# Machine-learning estimates for materials that may not exist (not simulated directly)

Crystal	Symmetry	Functional	Intensity reflection coefficient at 450 nm [%]
In3FeSr3Si2	P-62m, hexagonal	ML-r²SCAN	53.5
CuNi3	Pmm2, orthorhombic	ML-r²SCAN	63.2
Al3Cu5	Cmmm, orthorhombic	ML-r²SCAN	63.3
Rh2PdInB	P4/mmm	ML-r²SCAN	52.2
La3Pt8Sn3	C2/m	ML-r²SCAN	48.5
Ga3MgBa4	R-3m, rhombohedral	ML-r²SCAN	61.3
Ca3Co5Se8	R-3m	ML-r²SCAN	32.5
Cr5AuZn2	R3	ML-r²SCAN	51.2
Zn3Ca2	Fdd2, orthorhombic	ML-r²SCAN	67.5
Pd4Sn8ZnMn11La	Cmmm, orthorhombic	ML-r²SCAN	49.4
CuPd2Te2	Ibam	ML-r²SCAN	41.5
Pr3PN4	R-3m, rhombohedral	ML-r²SCAN	23.2
Cu2AuSn	Ama2	ML-r²SCAN	63.2
Zr3Sb16Au8	C2/m	ML-r²SCAN	61.3
Sr2SC	P21/m, monoclinic	ML-r²SCAN	16.7
Mg4Sc4Zn4CuGePd2	P-4m2, tetragonal	ML-r²SCAN	45.3
Fe2Pt4MgSc	P4/mmm, tetragonal	ML-r²SCAN	55.9
V5Si2P2	Cmce, orthorhombic	ML-r²SCAN	46.0
Mg7Zr	I4/mmm, tetragonal	ML-r²SCAN	68.3
NiMoZr6	I4/mmm, tetragonal	ML-r²SCAN	55.9
β-AlYbB4	-	ML-r²SCAN	38.9
Ta10Ga2B2Pt2N3	I4/mmm, tetragonal	ML-r²SCAN	51.3
Cu6Si	R-3m	ML-r²SCAN	48.9
BiGaSb	P3m1, trigonal	ML-r2SCAN+rVV10	66.3
Hg4KSbTe3	P-43m, cubic	ML-r2SCAN+rVV10	39.6
HfTi2AlN	P4/mmm	ML-r²SCAN	53.8
ZnCuSr2	Amm2, orthorhombic	ML-r²SCAN	56.3
TaSmSi	P4/nmm, tetragonal	ML-r²SCAN	48.6
Ir16Si15P	Cm, monoclinic	ML-r²SCAN	42.4
InPd3Ga8	P4/mmm, tetragonal	ML-r²SCAN	70.3
Ru4Sn3In9Zn11Y4	P63/m, hexagonal	ML-r²SCAN	55.7
IrZnTa4C2	P-6m2, hexagonal	ML-r²SCAN	48.3